# Output of a DFT surrogate for known or invented materials (not calculations)

With ML-r²SCAN+rVV10 with HSE06 band edges, we obtain for a hafnium digermanide (021)/rubidium fluoride (100) stack (remark: this method failed a lab check) a Schottky barrier to the conduction band of 3.0 eV.